Values estimated by a neural network for possibly hypothetical materials.

ML-r2SCAN+rVV10 run on hexagonal Er6MnTe2 (space group P-62m), neutral V_Te, Te-rich finished: formation energy = 4.3 eV
ML-HSE run on monoclinic Sr4Sn11TcO16 (space group Pm), neutral V_O, O-rich finished: formation energy = 3.4 eV
ML-HSE run on Mg5Ge3O11 (space group C2/m), neutral O vacancy, O-rich finished: formation energy = 3.8 eV
ML-r2SCAN+rVV10 run on monoclinic Sr2ZnSiS5 (space group Cc), neutral V_Si, Si-rich finished: formation energy = 4.3 eV
ML-r2SCAN+rVV10 run on orthorhombic LiBiTe (space group Pnma), neutral V_Li, Li-rich finished: formation energy = 1.9 eV
ML-r²SCAN run on NdN2Si2 (space group P4/nmm), neutral N vacancy, N-rich finished: formation energy = 2.7 eV
ML-r2SCAN+D4 run on rhombohedral BiAl3Te3 (space group R-3m), neutral V_Te, Te-rich finished: formation energy = 2.9 eV
ML-r²SCAN run on orthorhombic TaW3 (space group Cmmm), neutral V_W, W-rich finished: formation energy = 4.0 eV
ML-r²SCAN run on hexagonal ordered ZnIn0.5Ga4.5 (space group P6/mmm), neutral V_Zn, Zn-rich finished: formation energy = 0.1 eV
ML-r²SCAN run on rhombohedral La8Mg2NiSn6Pt2 (space group R-3m), neutral V_Ni, Ni-rich finished: formation energy = 0.7 eV
ML-r2SCAN+rVV10 run on orthorhombic Ca6Ag6Sn3Se3S11 (space group Imm2), neutral V_Ag, Ag-rich finished: formation energy = 0.1 eV
ML-r²SCAN run on hexagonal LaPt6Sn4 (space group P-6m2), neutral V_Sn, Sn-rich finished: formation energy = 1.3 eV